According to ML-r2SCAN, a Cr3Ni/amorphous hafnium oxide gate stack (remark: a learned potential made the glass; this method failed a lab check) has an effective work function of 4.03 eV.

According to ML-HSE06, nitrogen on the selenium site (NSe) in Zn3CdSe4 [P-43m] (remark: further charges may be stable) has a transition level above valence band (0/-1) of 0.11 eV.